Approximate values: calculated results with some random noise added.

Applied to Y3Pt on amorphous Al2O3 (remark: a learned potential made the glass), approximate r²SCAN gives the unrelaxed work of separation as about 3.38 J/m².
Turning to Ge diffusing interstitially in InP (doubly positive), the approximate HSE06 migration barrier (in all three dimensions) amounts to about 1.56 eV.
Method: approximate HSE06 + spin-orbit coupling; property: segregation energy from the bulk; structure: the Se-doped Si0.5Ge0.5/a-Ti0.50(Si,Ge)0.50 junction (wide sample 3, dopant on Si site 3 in plane 1, next to 2 Ti + 2 Ge + 1 Si); value: about -2.25 eV.
With the approximate r²SCAN functional, the metastable transition level above valence band (+3/+2) for C at the O position complexed with C at the O position in polar orthorhombic HfO2 (No. 29) (remark: a level of C_O–C_O may be missing) works out to 0.9 eV.
Our approximate HSE06 estimate of the binding energy (positive if they attract) (Fermi level at the conduction band's bottom) for Al on Zr's site next to F on O's site in monoclinic ZrO2 (P21/c) is about 0.58 eV.
